Values estimated by a neural network

Within ML-r2SCAN, tetragonal La2Cu2Ag (P4/mbm) is found to have a bare plasma frequency ω_pl of 3.69 eV.
Within ML-r2SCAN+rVV10, tetragonal HfAg4 (P4/mcc) is found to have a bare plasma frequency ω_pl of 4.17 eV.
rhombohedral V4FePN2 (R3m) was studied in ML-r2SCAN, where its bare plasma frequency ω_pl equals 2.47 eV.
Within ML-r2SCAN, cubic ScNiPdAl (F-43m) is found to have a bare plasma frequency ω_pl of 5.58 eV.
Pd6RhTe2 (P-62m) was studied in ML-r2SCAN, where its bare plasma frequency ω_pl equals 3.37 eV.
Within ML-r2SCAN, trigonal Cs3Na2LaF9 (P-3m1) is found to have a bare plasma frequency ω_pl of 0.29 eV.
Within ML-r2SCAN, tetragonal ordered LaZn2Ga0.5Al1.5 (P-4m2) is found to have a bare plasma frequency ω_pl of 4.48 eV.
Within ML-r2SCAN, rhombohedral Ta6PtPb2 (R3m) is found to have a bare plasma frequency ω_pl of 2.37 eV.
SbAsRh4Se4 (P-3m1) was studied in ML-r2SCAN+rVV10, where its bare plasma frequency ω_pl equals 2.88 eV.
rhombohedral SrCo4O8 (R-3m) was studied in ML-r2SCAN, where its bare plasma frequency ω_pl equals 1.05 eV.
Within ML-r2SCAN, trigonal MgNb5Cr2B9 (P3m1) is found to have a bare plasma frequency ω_pl of 2.20 eV.
Within ML-r2SCAN, Ca2La3Y2O (P4mm) is found to have a bare plasma frequency ω_pl of 2.05 eV.